Values estimated by a neural network for possibly hypothetical materials (not simulated directly)

Within ML-r2SCAN, MgCuCa2 (Cmcm) is found to have an elastic stiffness constant C44 of 15.7 GPa.
Within ML-r2SCAN+rVV10, MnMo2Se4N2 (No. 9) is found to have a normalized volume derivative of the magnetic moment, (V/M)(dM/dV) of 0.48.